Approximate values from a learned model for possibly hypothetical materials (not first-principles results)

Calculations on a BaSiSeS₂(100) slab [I2₁3, cubic] with ML-DFT-r2SCAN yield an ionization potential of 5.47 eV.
With ML-DFT-r2SCAN, we obtain for a Zr₃Sn₅(213̄1) slab [R32, rhombohedral] a work function of 4.13 eV.
Calculations on largely disordered Y3Rh on amorphous ZrO2 with 4.5 O/nm² between them with ML-DFT-r2SCAN (remark: a learned potential made the glass; this method failed a lab check) yield an effective work function of 3.46 eV.
With ML-DFT-r2SCAN, we obtain for Nb₆In₆GaRh₉ [C222₁, orthorhombic] a shear modulus of 68 GPa.
Calculations on lanthanum yttrium oxide [Imma, orthorhombic] with ML-r2SCAN, quasi-harmonic to first order yield a mean linear thermal expansion at 300 K by r2SCAN of 8.1 10⁻⁶/K.
Calculations on Zr₃Co deposited on InGaAs₂(001) with ML-DFT-r2SCAN yield an interface energy of -0.83 J/m².
Calculations on Ti on the P site (Ti_P) in P₂PdS₆ [C2/m, monoclinic] (in the growth limit that most favours this defect) with ML-r2SCAN+rVV10 with HSE06 band edges (remark: further charges may be stable) yield a formation energy with Fermi level in mid gap of 0.81 eV.
With ML-DFT-r2SCAN, we obtain for Fe₅K [C2/m, monoclinic] a shear modulus of 27.3 GPa.
With ML-DFT-HSE06, we obtain for CaCuAs₂Ir [P2₁, monoclinic] a predicted band gap of 0.00 eV.
With ML-DFT-r2SCAN, we obtain for Cu3Pb on amorphous SiO2 (remark: a learned potential made the glass) a unrelaxed work of separation of 0.05 J/m².
Calculations on Ba₂Ca(AlO)₂(PO₄)₄ [Pc, monoclinic] with ML-DFT-HSE06 yield a predicted band gap of 4.88 eV.
Calculations on a-Al₄Hf₂₃Nb₃₃Ti₄₀ with ML-DFT-r2SCAN (remark: a learned potential made the glass) yield a formation energy of 0.12 eV/atom.
Calculations on AuAl₂ deposited on Si(100) with ML-DFT-r2SCAN yield an interface energy of 1.09 J/m².
Calculations on CaNi₂Cu₃ [P6/mmm, hexagonal] with ML-DFT-r2SCAN yield a plasma frequency of 4.49 eV.
Calculations on amorphous Si45Al32Zr23 oxynitride with 36% N with ML-r2SCAN+rVV10 (remark: a learned potential made the glass) yield a formation energy of -2.45 eV/atom.
Calculations on Pd₃Sn deposited on Si(100), with segregated In with ML-DFT-r2SCAN yield an interface energy of 0.16 J/m².
Calculations on amorphous Si27Se70Te3 with ML-DFT-r2SCAN (remark: a learned potential made the glass) yield a static dielectric constant of 6.17.
With ML-DFT-r2SCAN, we obtain for YSnOs₂Rh [Amm2, orthorhombic] a bulk modulus of 185 GPa.
Calculations on the InₓAl₁₋ₓAs (x = 0.125)–In₀.₁₂₅Al₀.₇₅Ga₀.₁₂₅As₀.₆₂₅Sb₀.₃₇₅ heterointerface grown on In₀.₃₇₅Ga₀.₆₂₅As(001) with ML-HSE06 with spin–orbit coupling (remark: this method failed a lab check) yield a hole barrier from the first layer into the second of -0.52 eV.
With an ML model of a dielectric-dependent hybrid with spin–orbit coupling, we obtain for the β-Al₁.₂₅In₀.₂₅Ga₀.₅O₃–β-(AlₓGa₁₋ₓ)₂O₃ (x = 0.125) heterointerface grown on β-Al₀.₂₅In₀.₅Ga₁.₂₅O₃(001) (remark: this method failed a lab check) a hole barrier from the first layer into the second of -0.24 eV.
Calculations on LuInO3 [R-3] with ML-DFT-r2SCAN yield a bulk modulus of 170 GPa.
Calculations on 1L SnO contacted by Pd(110) with ML-r2SCAN+rVV10 with HSE06 band edges (remark: this method failed a lab check) yield an electron barrier of 2.19 eV.
With ML-DFT-r2SCAN, we obtain for a neutral vacancy on the F sublattice (V_F) in AgHReF₇ [P1̄, triclinic] (F-rich conditions) a formation energy of 3.66 eV.
Calculations on As on the O site (As_O) in tribarium silicate [I4/mcm, tetragonal] (in the growth limit that most favours this defect) with ML-r2SCAN with HSE06 band edges (remark: further charges may be stable) yield a formation energy with Fermi level in mid gap of 2.61 eV.